compound, functional, remark, result
β-Al0.25Ga1.75O3/β-Ga2O3 on β-In0.25Ga1.75O3(010), an ML model of a dielectric-dependent hybrid+SOC, this method failed a lab check, electron barrier from the first layer into the second -0.22 eV
"amorphous SiO2/HfO2 with a mixed-oxide dipole layer (50% B, 50% P)", ML-DFT-r2SCAN, a learned potential made the glass; this method failed a lab check; the HfO2 is largely crystalline, threshold shift -0.355 V
Au2Ga on AlN(0001), ML-r²SCAN with HSE06 band edges, this method failed a lab check, electron barrier 2.48 eV
MoO3 (100) [Pnma] with an IrGe4 (10-11) [P3_121] overlayer, ML-r²SCAN+rVV10, this method failed a lab check, work of separation 0.88 J/m²